| formula | method | remark | density [g/cm³] |
|---|---|---|---|
| amorphous Al oxynitride with 19% N | ML-r2SCAN+rVV10 | a learned potential made the glass | 3.13 |
| amorphous Ge32Sb19S49 | ML-r2SCAN+rVV10 | a learned potential made the glass | 3.95 |
| amorphous SiAlOxNy (Si:Al = 69:31, O:N = 27:73) | ML-r2SCAN+rVV10 | a learned potential made the glass | 2.99 |
| amorphous Hf22S62Te16 | ML-r2SCAN+rVV10 | a learned potential made the glass | 5.48 |
| amorphous Si0.6P0.27Ti0.13O2.135 | ML-r2SCAN+rVV10 | a learned potential made the glass | 2.44 |
| amorphous B22Cu25Fe53 | ML-DFT (r2SCAN) | a learned potential made the glass | 7.58 |
| amorphous Fe60Ti12Zr28 | ML-DFT (r2SCAN) | a learned potential made the glass | 6.96 |
| amorphous Zr0.72Hf0.17Mg0.11O1.89 | ML-r2SCAN+rVV10 | a learned potential made the glass | 6.05 |
| amorphous Se86Y14 | ML-r2SCAN+rVV10 | a learned potential made the glass | 4.50 |
| amorphous S63Sn37 oxide | ML-r2SCAN+rVV10 | a learned potential made the glass | 3.94 |
| amorphous B73Co15Nb6P6 | ML-DFT (r2SCAN) | a learned potential made the glass | 5.71 |
| amorphous ZrAlOxNy (Zr:Al = 91:9, O:N = 68:32) | ML-r2SCAN+rVV10 | a learned potential made the glass | 5.41 |
| amorphous Ge0.57Al0.43O1.785 | ML-r2SCAN+rVV10 | a learned potential made the glass | 3.79 |
| amorphous B27Fe54Zn19 | ML-DFT (r2SCAN) | a learned potential made the glass | 7.16 |
| amorphous Y0.7Al0.2Si0.1O1.55 | ML-r2SCAN+rVV10 | a learned potential made the glass | 4.60 |
| amorphous Si0.52B0.33Ge0.08Mg0.07O1.765 | ML-r2SCAN+rVV10 | a learned potential made the glass | 2.29 |